Rough figures, taken from calculations and perturbed at random.

Within approximate r2SCAN+rVV10 with HSE06 band edges, the Schottky barrier Φ$_n$ for Pnma FeB(001) on I-42d AgInS2(103) (remark: this method failed a lab check: a barrier's change between two metals on one substrate) comes to about 0.46 eV.
Turning to Zn in place of Al or Ga at the interface of AlAs on GaAs(001) (0.78×10¹⁴ per cm²), the approximate DFT (r2SCAN) ΔE$_{seg}$ (GaAs bulk → interface) amounts to 0.08 eV.
Result for the Sn–Cd complex (Sn$_\text{In}$–Cd$_\text{In}$) in zinc-blende indium phosphide, approximate hybrid DFT (HSE06) level, E$_b$ for Cd$_\text{In}$′ + Sn$_\text{In}^{•}$ ⇌ (Cd$_\text{In}$-Sn$_\text{In}$)$^{×}$ (energy cost of separating the pair): 0.2 eV.
The approximate hybrid DFT (HSE06) data give the E$_b$ for n-type limit, E$_F$ = E$_c$ (energy cost of separating the pair) for Ga on Mg's site next to a vacancy of O in MgO (Fm-3m) as 0.58 eV.
